{"formula": "ordered ZnGe₀.₅Sn₀.₅P₂", "sg": "I-4, No. 82", "case": "Ge_{Zn} defect", "xc": "ML-r2SCAN with HSE06 band edges", "remark": "further charges may be stable", "(+/0) thermodynamic transition level above the valence band edge [eV]": 1.31}
{"formula": "Ba₂Be₂HfO₆", "sg": "R-3m, No. 166", "case": "O_{Be} defect", "xc": "ML-r2SCAN+rVV10 with HSE06 band edges", "remark": "further charges may be stable", "(+/0) thermodynamic transition level above the valence band edge [eV]": 1.20}
{"formula": "YCuO₂", "sg": "R-3m, No. 166", "case": "Mg_{Cu} defect", "xc": "ML-r2SCAN with HSE06 band edges", "remark": "further charges may be stable", "(+/0) thermodynamic transition level above the valence band edge [eV]": 2.52}
{"formula": "zinc fluoride", "sg": "P4₂/mnm, No. 136", "case": "Liᵢ defect", "xc": "ML-r2SCAN with HSE06 band edges", "remark": "further charges may be stable", "(+/0) thermodynamic transition level above the valence band edge [eV]": 6.02}
{"formula": "Ba₂ZnAs₂", "sg": "Cmc2₁, No. 36", "case": "La_{Ba} defect", "xc": "ML-DD-RSH-CAM", "remark": "further charges may be stable", "(+/0) thermodynamic transition level above the valence band edge [eV]": 1.03}
{"formula": "Cu2CdSnTe4", "sg": "I-42m", "case": "Zn on Cu's site", "xc": "ML-r2SCAN+rVV10 with HSE06 band edges", "remark": "further charges may be stable", "(+/0) thermodynamic transition level above the valence band edge [eV]": 0.68}
{"formula": "arsenic telluride", "sg": "P6₃, No. 173", "case": "Si_{Te} defect", "xc": "ML-r2SCAN+rVV10 with HSE06 band edges", "remark": "further charges may be stable", "(+/0) thermodynamic transition level above the valence band edge [eV]": 0.30}
{"formula": "C₆H₁₅N₃O₉", "sg": "P2₁, No. 4", "case": "N_{C} defect", "xc": "ML-r2SCAN with HSE06 band edges", "remark": "further charges may be stable", "(+/0) thermodynamic transition level above the valence band edge [eV]": 1.36}
{"formula": "PNF₂", "sg": "Cmc2₁, No. 36", "case": "S_{N} defect", "xc": "ML-r2SCAN+rVV10 with HSE06 band edges", "remark": "further charges may be stable", "(+/0) thermodynamic transition level above the valence band edge [eV]": 3.47}
{"formula": "ordered In₀.₅Al₀.₅N", "sg": "Pmc2₁, No. 26", "case": "Hᵢ defect", "xc": "ML-r2SCAN with HSE06 band edges", "remark": "further charges may be stable", "(+/0) thermodynamic transition level above the valence band edge [eV]": 2.46}
{"formula": "Mg₃Al₁₄O₂₄", "sg": "Cm, No. 8", "case": "F_{O} defect", "xc": "ML-HSE06", "remark": "further charges may be stable", "(+/0) thermodynamic transition level above the valence band edge [eV]": 6.27}
{"formula": "Zn₂BeO₃", "sg": "Imm2, No. 44", "case": "Li_{Be} defect", "xc": "ML-DD-RSH-CAM", "remark": "further charges may be stable", "(+/0) thermodynamic transition level above the valence band edge [eV]": 1.00}